crystal; symmetry; case; method; remark; result
Ta5Si3(110) [I4/mcm]/PtS(101) [P4_2/mmc] junction; -; -; ML-r2SCAN+rVV10; this method failed a lab check; work of separation 3.49 J/m²
CsBr(110) [Pm-3m]/ZrO2(110) [Fm-3m] junction, lattice match 2; -; -; ML-r2SCAN+rVV10; this method failed a lab check; work of separation 0.54 J/m²
amorphous Si68Mg17Al15 oxide; -; -; ML-r2SCAN with HSE06's shift; "a learned potential made the glass; this method failed a lab check"; predicted Tauc gap 6.53 eV
MoPdPtTi; Pmmm; -; ML-r2SCAN; -; formation energy -0.52 eV per atom
As2Fr6H6Se9Zn3; Immm; -; ML-r2SCAN and r2SCAN+rVV10; -; static dielectric constant 7.9
melt-quenched amorphous InGaAlTiOx (In:Ga:Al:Ti = 50:25:17:8); -; -; ML-r2SCAN+rVV10; a learned potential made the glass; density 5.71 g/cm³
ordered Ba1.5Sr0.5UAg2S5; C2/m; at 300 K; ML-r2SCAN; -; isotopically pure lattice thermal conductivity 0.87 W/(m K)
GaSb0.5625As0.4375–Al0.5In0.5As heterointerface, coherently strained to (001)-oriented InP; -; -; ML-HSE06 with spin–orbit coupling; this method failed a lab check; hole barrier from the first layer into the second 0.73 eV
ZrS3(001) [P2_1/m]/RbLuO2(10-14) [R-3m] junction; -; -; ML-r2SCAN+rVV10 with HSE06 band edges; -; valence offset (film less substrate) -0.97 eV
ScIr2 on Si(001), with segregated B; -; -; ML-r2SCAN with HSE06 band edges; this method failed a lab check; electron barrier 0.50 eV
Ga2O3(0001) [R-3c]/CdTe(110) [F-43m] junction; -; -; ML-r2SCAN+rVV10 with HSE06 band edges; -; valence offset (film less substrate) -2.23 eV
Al2BaCu2(116) slab; I4/mmm; -; ML-r2SCAN; -; surface energy 0.85 J/m²
BaBrSTl(0001) slab; R3m; from the bulk band edges; ML-HSE06; -; ionization energy 5.62 eV
MoP on SiGe(001); -; -; ML-r2SCAN; -; interface energy 1.42 J/m²
Ti solute in Pt at 800 K; -; -; ML-r2SCAN; -; free energy of segregation to grain boundaries 0.03 eV
HfNi2Si2 contact on AlGaN2(0001); -; -; ML-r2SCAN with HSE06 band edges; this method failed a lab check; electron barrier 0.99 eV
AgAs3O5; Pna21; temperature: 300; ML-r2SCAN; -; mean lattice thermal conductivity with one isotope of each element at 300 K by the Boltzmann equation in r2SCAN 0.75 W/(m K)
Be27PoS26; R3m; neutral S vacancy, S-rich; ML-r2SCAN; -; formation energy 4.71 eV
N solute in hcp Co at 450 K; -; -; ML-r2SCAN; -; free energy of segregation to grain boundaries -0.56 eV
CaCsO8ReW; P2/c; -; ML-r2SCAN; -; bulk modulus 35.9 GPa
Hf2MoO7; P622; -; ML-r2SCAN+rVV10; -; predicted band gap 2.47 eV
ordered Na0.5Li0.5Sb3Se8; P2_1/c; -; ML-HSE06; -; electronic permittivity 8.9
GaAs0.5Sb0.5/GaAs0.375P0.5625Sb0.0625 on In0.5625Al0.4375P(001); -; -; ML-HSE06 with spin–orbit coupling; this method failed a lab check; hole barrier from the first layer into the second 0.60 eV
Cl5Dy3O6Si2; C2/m; -; ML-r2SCAN; -; electron effective mass 1.67 electron masses
Ag3In contact on GaAs(100); -; -; ML-r2SCAN with HSE06 band edges; this method failed a lab check; electron barrier 0.82 eV
monolayer arsenene supported on NiSi2(111); -; -; ML-r2SCAN+rVV10; -; unrelaxed work of separation 0.73 J/m²
ferric borate (FeBO3); R-3c; -; ML-r2SCANh; without LO-TO splitting; highest zone-center phonon 1259 cm⁻¹
melt-quenched amorphous AlBGeTiOx (Al:B:Ge:Ti = 54:21:18:7); -; -; ML-r2SCAN+rVV10; a learned potential made the glass; Young's modulus 109 GPa
Zr3Ru2Pt; P4/mmm; -; ML-r2SCAN; -; shear modulus 52 GPa
La2Ti15CuTe9; P6/mmm; -; ML-r2SCAN; -; predicted band gap 0.00 eV
Br8Ca3Pd; R-3m; -; ML-r2SCAN+rVV10; -; formation energy -1.77 eV per atom
Ca3BiN(110) [Pm-3m]/SrO(100) [Fm-3m] junction, lattice match 2; -; -; ML-r2SCAN+rVV10; this method failed a lab check; work of separation 0.63 J/m²